Neither calculated nor measured, every value below is a machine-learned model's estimate of what the named method would find. Some random noise has been added.

Note that the estimated HSE06 stepwise interstitial binding energy for the complex formed when an extra manganese atom between lattice sites joins a single Mg2V defect in diamond-cubic Ge (Fd-3m) (remark: all defects neutral) is 2.72 eV.
Property: binding energy Eb (positive means attraction) for neutral pair from neutral constituents; system: Bi on As's site next to interstitial B in cubic BAs (F-43m); estimated HSE06 value: 0.1 eV.
The estimated HSE06 value of the binding energy (isolated defects minus complex) for neutral defects for the $\mathrm{Ta_{Si}}$–$\mathrm{Ca_{Si}}$ complex in zinc-blende SiGe (ordered alloy structure) is 1.4 eV.
The interfacial segregation energy that estimated r2SCAN assigns to carbon at an interstitial site placed at the V-on-Si(110) interface (remark: an idealized interface) is -2.2 eV.
With exchange and correlation described by estimated HSE06, the pair binding energy (energy cost of separating the pair) for neutral defects for F on Si's site next to Li on Si's site in zinc-blende SiGe (F-43m, an ordered alloy) is 1.3 eV.
The predicted bulk-to-interface segregation energy for indium at a site normally held by Si at the buried interface of Hf-covered Si(100) (remark: an idealized interface), using estimated r2SCAN, is -0.93 eV.
